BaInSn (Imm2, No. 44) | ML-r2SCAN | width of the energy range where the principal components of Re ε differ in sign: 0.000 eV